Surrogate-model predictions for real and hypothetical materials (not first-principles results):

With ML-DD-RSH-CAM, we obtain for O_i in CaO (No. 194) (remark: further charges may be stable) a (+1/0) charge transition level above the VBM of 1.17 eV.

Calculations on O_i in TaBPbO5 (No. 225) with ML-HSE06 (remark: further charges may be stable) yield a (+1/0) charge transition level above the VBM of 0.63 eV.

With ML-DD-RSH-CAM, we obtain for silver-site terbium in Ag2W2O7 (silver ditungstate) (P-1) (remark: further charges may be stable; 4f levels left out) a (+1/0) charge transition level above the VBM of 3.18 eV.

Calculations on Y_i in CsYAgCl5 (No. 176) with ML-r2SCAN+rVV10 with HSE06 band edges (remark: further charges may be stable) yield a (+1/0) charge transition level above the VBM of 3.65 eV.

Calculations on V_O in Ca2PtO4 (No. 55) with ML-HSE06 (remark: further charges may be stable) yield a (+1/0) charge transition level above the VBM of 0.72 eV.

With ML-HSE06, we obtain for H_i in Mg2B24C (No. 118) (remark: further charges may be stable) a (+1/0) charge transition level above the VBM of 2.45 eV.

With ML-DD-RSH-CAM, we obtain for F_S in SnS2 (No. 164) (remark: further charges may be stable) a (+1/0) charge transition level above the VBM of 2.35 eV.

With ML-DD-RSH-CAM, we obtain for I_O in Al2Sn(BO3)2F2 (No. 141) (remark: further charges may be stable) a (+1/0) charge transition level above the VBM of 4.73 eV.